Ge0.38As0.35Se0.27 glass by ML-r²SCAN+rVV10 (remark: a learned potential made the glass) => formation energy E_f 0.0 eV per atom
Si0.38Zn0.21Al0.21Sn0.2O1.69 glass by ML-r²SCAN+rVV10 (remark: a learned potential made the glass) => formation energy E_f -2.5 eV per atom
Te0.59Ge0.24Sb0.17 glass by ML-r²SCAN+rVV10 (remark: a learned potential made the glass) => formation energy E_f 0.0 eV per atom
Hf0.67Ga0.24Ta0.09O1.93 glass by ML-r²SCAN+rVV10 (remark: a learned potential made the glass) => formation energy E_f -3.3 eV per atom
amorphous Sn46Ga28In26 oxide by ML-r²SCAN+rVV10 (remark: a learned potential made the glass) => formation energy E_f -1.8 eV per atom
amorphous Fe50Al50 oxynitride with 29% N by ML-r²SCAN+rVV10 (remark: a learned potential made the glass) => formation energy E_f -2.1 eV per atom
hafnium lanthanum aluminum oxynitride glass (La/(Hf+La+Al) = 0.23, Al/(Hf+La+Al) = 0.18, N/(N+O) = 0.43) by ML-r²SCAN+rVV10 (remark: a learned potential made the glass) => formation energy E_f -2.8 eV per atom
Mo0.62Ti0.31N0.07 glass by ML-DFT-r2SCAN (remark: a learned potential made the glass) => formation energy E_f 0.0 eV per atom
In0.48Zn0.23Si0.23Sn0.06O1.53 glass by ML-r²SCAN+rVV10 (remark: a learned potential made the glass) => formation energy E_f -2.1 eV per atom
amorphous Hf57Ta31Si12 oxide by ML-r²SCAN+rVV10 (remark: a learned potential made the glass) => formation energy E_f -3.4 eV per atom
W0.5N0.32B0.18 glass by ML-DFT-r2SCAN (remark: a learned potential made the glass) => formation energy E_f -0.1 eV per atom
La0.63Hf0.37O1.69 glass by ML-r²SCAN+rVV10 (remark: a learned potential made the glass) => formation energy E_f -3.8 eV per atom
amorphous Si68N32 at 2.488 g/cm³ by ML-r²SCAN+rVV10 (remark: a learned potential made the glass) => formation energy E_f -0.4 eV per atom
W0.65Cu0.23Hf0.12 glass by ML-DFT-r2SCAN (remark: a learned potential made the glass) => formation energy E_f 0.3 eV per atom
amorphous Si54Ge18O28 by ML-r²SCAN+rVV10 (remark: a learned potential made the glass) => formation energy E_f -0.8 eV per atom
amorphous Ta67Ni16Hf10Y7 oxide by ML-r²SCAN+rVV10 (remark: a learned potential made the glass) => formation energy E_f -3.0 eV per atom
Si0.78Te0.22Ox glass by ML-r²SCAN+rVV10 (remark: a learned potential made the glass) => formation energy E_f -2.5 eV per atom
amorphous Ti32Hf31Zr30Mo7 oxide by ML-r²SCAN+rVV10 (remark: a learned potential made the glass) => formation energy E_f -3.5 eV per atom
amorphous Hf53Al24Si23 oxide by ML-r²SCAN+rVV10 (remark: a learned potential made the glass) => formation energy E_f -3.4 eV per atom
gallium tantalum oxynitride glass (Ta/(Ga+Ta) = 0.28, N/(N+O) = 0.62) by ML-r²SCAN+rVV10 (remark: a learned potential made the glass) => formation energy E_f -1.4 eV per atom
amorphous Pb59Nb41 oxide by ML-r²SCAN+rVV10 (remark: a learned potential made the glass) => formation energy E_f -2.2 eV per atom
Te0.63In0.27As0.1 glass by ML-r²SCAN+rVV10 (remark: a learned potential made the glass) => formation energy E_f -0.2 eV per atom
Ta0.52Si0.26Sr0.22O2.04 glass by ML-r²SCAN+rVV10 (remark: a learned potential made the glass) => formation energy E_f -3.1 eV per atom
Zn0.49Ta0.34Sn0.17O1.68 glass by ML-r²SCAN+rVV10 (remark: a learned potential made the glass) => formation energy E_f -2.3 eV per atom